- TiPtNi4Ga2 (space group R-3m), (11-20) surface: ML-DFT (r2SCAN) work function 4.71 eV
- (101) InIrSc2 surface (space group P4/mmm): ML-DFT (r2SCAN) work function 3.62 eV
- (11-1) BaGa2SiSn surface (space group P2/c): ML-DFT (r2SCAN) work function 3.54 eV
- (101) HN8Zr10 surface (space group P-1): ML-DFT-PBEsol work function 2.77 eV